Output of a DFT surrogate (not first-principles results).

## VRa₃O₅ in P4/ncc
ML-r²SCAN results
estimated band-gap energy: 0.52 eV

## PdGaAlSe4 in P4122, (110) surface
ML-r2SCAN+U results
E_vac − E_VBM: 5.67 eV

## Mo₆AgKS₆ (0001) surface in P6̄
ML-RPBE results
CO adsorption energy (RPBE): -0.40 eV

## ZnBaSb₂ in Pnma
ML-r2SCAN+rVV10 results
ΔEf: -0.74 eV atom⁻¹